Machine-learned estimates follow: all values approximate what the named method would give, and none is a calculation or measurement. Some random noise has been added.

For reference, the ML-estimated HSE06 pair binding strength (energy by which the neutral pair lies below its separate neutral constituents) for H at an interstitial site directly beside Be at a site normally held by Ca in fluorite CaF2 is 2.1 eV.
For the binding energy (separated minus paired, all defects neutral) for a single Fe atom replacing Ga paired with the Sb_N substitutional defect at nearest-neighbour distance in wurtzite GaN, the ML-estimated HSE06 value is about 1.76 eV.
In this work, the pair binding energy (energy of the isolated neutral defects minus that of the neutral pair) for the Hf interstitial immediately neighbouring the Sc interstitial in MgO (Fm-3m) at the ML-estimated HSE06 level is about 3.5 eV.
The ML-estimated HSE06 prediction for the pair binding energy of the first-neighbour pair formed by Pd at a site normally held by Al and an extra S atom between lattice sites in wurtzite AlN (remark: all defects neutral) is about 3.74 eV.
The ML-estimated HSE06 value of the neutral-state binding energy for an added Cl atom on top of the layer trapped at the Se vacancy in monolayer MoSe2 is 3.9 eV.
Note that the ML-estimated HSE06 defect binding energy (pair and separate parts all uncharged, positive means bound) for a vacant O site in α-Al2O3 after capturing the Al interstitial is 3.36 eV.
According to ML-estimated HSE06, the defect binding energy (pair and separate parts all uncharged, positive means bound) for an interstitial F atom and one S atom in an interstitial position side by side in β-Ga2O3 equals 2.1 eV.
Density functional theory with ML-estimated HSE06 puts the binding energy (energy released when two neutral defects form a neutral pair) for the nearest-neighbour configuration of the Sc_i defect and a single Si atom replacing Sc in Sc2O3 at about 0.75 eV.
ML-estimated HSE06 | the nearest-neighbour pair of an interstitial vanadium atom and substitutional Sn on the Al site in rhombohedral LaAlO3 | neutral-state binding energy | 0.56 eV
ML-estimated HSE06 puts the pair binding energy (energy of the isolated neutral defects minus that of the neutral pair) for substitutional Al on the C site next to Si at a site normally held by C in C (Fd-3m) at -0.4 eV.
Next is the Sb-on-Se substitution as a nearest neighbour of the Zr interstitial in zinc-blende ZnSe, where ML-estimated HSE06 puts the pair binding energy (energy of the isolated neutral defects minus that of the neutral pair) at 2.96 eV.
The complex binding energy (sum of the two neutral formation energies minus that of the neutral pair) obtained with ML-estimated HSE06 for the 1NN complex of substitutional In on the Ce site with one Na atom in an interstitial position in CeO2 (Fm-3m) is 1.5 eV.
Evaluating the neutral-pair binding energy for one Ag atom in an interstitial position next to Be on the Mg sublattice in MgO with ML-estimated HSE06 gives 3.9 eV.
When a single W adatom with the Te-on-S substitution as its nearest neighbour in monolayer WS2 is treated with ML-estimated HSE06, the binding energy (neutral pair relative to its separate neutral parts, positive if bound) is 0.5 eV.
For the neutral-pair binding energy of a single Mg atom replacing Ge in the first coordination shell of W at a site normally held by Ge in rutile GeO2, ML-estimated HSE06 yields about 2.4 eV.
The ML-estimated HSE06 defect binding energy (pair and separate parts all uncharged, positive means bound) for the first-neighbour pair formed by the vanadium interstitial and Mg on the Al sublattice in θ-Al2O3 is about 6.3 eV.
Estimated binding energy (separated minus paired, all defects neutral) for a pair of adjacent defects in fluorite CaF2 comprising a single F vacancy and Al at a site normally held by Ca (ML-estimated HSE06): 0.25 eV.
Property: defect-pair binding energy (all species neutral, positive for attraction); system: C at a site normally held by Be adjacent to a single Be vacancy in wurtzite BeO; ML-estimated HSE06 value: 6.7 eV.
